Machine-learning estimates, not calculations

Compound, Functional, Work of separation [J/m²]
Cmcm TiSi2(010) on Fm-3m Ag(100), ML-r²SCAN+rVV10, 2.36